# Values estimated by a neural network for materials that may not exist (not simulated directly)

- cubic ZrO₂(111) surface [Fm3̄m, No. 225]: ML-RPBE RPBE adsorption energy of OH 1.88 eV
- tetragonal Sc₈Cr₄Sr(100) surface [I4/mmm, No. 139]: ML-RPBE O adsorption energy (RPBE) -3.44 eV
- orthorhombic Ga₂SrS₂Se₂(011) surface [Cccm, No. 66]: ML-RPBE C adsorption energy (RPBE) 4.46 eV
- tetragonal CdCaSe₂(112) surface [P4̄m2, No. 115]: ML-RPBE RPBE adsorption energy of COOH 0.64 eV
- tetragonal Ti₆ZrSm(112) surface [P4/mmm, No. 123]: ML-r2SCAN adsorption energy of OH calculated with the r²SCAN functional -2.74 eV
- monoclinic MoZn₆Ca₂(111) surface [P2/m, No. 10]: an ML model of the study of adsorption in HSE06 (starting from r2SCAN's structures) HSE06 adsorption energy of O -1.40 eV
- SiC [R-3m], (0001) surface: an ML model of the study of adsorption in HSE06+D4 (starting from r2SCAN's structures) E_ads(O) from HSE06+D4 0.27 eV
- orthorhombic Mo₂RbO₆(151) surface [Cmmm, No. 65]: an ML model of the study of adsorption in HSE06 (starting from r2SCAN's structures) HSE06 adsorption energy of H -0.46 eV
- hexagonal SnIr(101̄0) surface [P6₃/mmc, No. 194]: ML-r2SCAN r2SCAN-calculated hydrogen adsorption energy ΔE_H -0.77 eV
- tetragonal TaO₂(100) surface [P4₂/mnm, No. 136]: an ML model of the study of adsorption in HSE06 (starting from r2SCAN's structures) HSE06 adsorption energy of H -0.36 eV
- orthorhombic VNa₂CsSe₃S(010) surface [Pnma, No. 62]: an ML model of the study of adsorption in HSE06+D4 (starting from r2SCAN+rVV10's structures) E_ads(H) from HSE06+D4 0.06 eV
- tetragonal Mo₃W₂Ta₄(100) surface [I4/mmm, No. 139]: ML-RPBE S adsorption energy (RPBE) -3.08 eV
- cubic Pt₂Ni₆Y₃(310) surface [Im3̄m, No. 229]: ML-RPBE H adsorption energy (RPBE) -0.80 eV
- Li2FeSiS4 [Pmn21], (010) surface: an ML model of the study of adsorption in HSE06 (starting from r2SCAN's structures) HSE06 adsorption energy of H 1.23 eV
- tetragonal Cs₂HfI₄(101) surface [I4̄2m, No. 121]: an ML model of the study of adsorption in HSE06+D4 (starting from r2SCAN's structures) E_ads(H) from HSE06+D4 -0.32 eV
- tetragonal Bi₂Sr₄Sb₃(101) surface [I4̄2d, No. 122]: ML-RPBE H adsorption energy (RPBE) -0.04 eV
- rhombohedral Mn₃Cu₃S₈(011̄5) surface [R3̄m, No. 166]: ML-RPBE O adsorption energy (RPBE) 1.28 eV
- monoclinic As₂P₃Se₉(121) surface [P2₁/c, No. 14]: ML-RPBE RPBE adsorption energy of OH 0.63 eV
- orthorhombic Au₄AgIn₂Ti(001) surface [Pmma, No. 51]: ML-RPBE O adsorption energy (RPBE) 1.29 eV
- Nb2O5 [C2/c], (101) surface: an ML model of the study of adsorption in HSE06 (starting from r2SCAN+rVV10's structures) HSE06 adsorption energy of H 0.16 eV
- Y3W4Zn [R-3m], (11-20) surface: an ML model of the study of adsorption in HSE06 (starting from r2SCAN's structures) HSE06 adsorption energy of O -3.06 eV
- monoclinic BiAgS₂(1̄13) surface [C2/c, No. 15]: an ML model of the study of adsorption in HSE06+D4 (starting from r2SCAN's structures) E_ads(F) from HSE06+D4 0.79 eV
- MgRu2Te5 [P-3m1], (0001) surface: ML-RPBE RPBE adsorption energy of CH₃ 1.12 eV
- trigonal SnBi₄Te₇(101̄2) surface [P3̄m1, No. 164]: ML-RPBE H adsorption energy (RPBE) 0.66 eV
- cubic Ga₅Y₃O₁₂(110) surface [Ia3̄d, No. 230]: an ML model of the study of adsorption in HSE06+D4 (starting from r2SCAN's structures) E_ads(F) from HSE06+D4 -0.51 eV
- monoclinic Cr₃YP₂(201) surface [C2/m, No. 12]: ML-r2SCAN r2SCAN-calculated nitrogen adsorption energy ΔE_N -1.51 eV
- CrSr9Ge2 [P4/mmm], (212) surface: ML-r2SCAN adsorption energy of NH₃ calculated with the r²SCAN functional -0.77 eV
- La8Si2Ni14Ge2B [Pmm2], (111) surface: ML-r2SCAN adsorption energy of NH₃ calculated with the r²SCAN functional -0.94 eV
- rhombohedral InMgAsSe(112̄0) surface [R3m, No. 160]: an ML model of the study of adsorption in HSE06+D4 (starting from r2SCAN's structures) E_ads(Cl) from HSE06+D4 -0.70 eV
- trigonal InAl₂Ni₂(0001) surface [P3̄m1, No. 164]: an ML model of the study of adsorption in HSE06+D4 (starting from r2SCAN's structures) E_ads(O) from HSE06+D4 -0.50 eV
- cubic Ga₂AgO₄(111) surface [Fd3̄m, No. 227]: an ML model of the study of adsorption in HSE06+D4 (starting from r2SCAN's structures) E_ads(C) from HSE06+D4 3.10 eV
- triclinic PdFe₃B₂(101̄) surface [P1̄, No. 2]: ML-r2SCAN r2SCAN-calculated oxygen adsorption energy ΔE_O -0.96 eV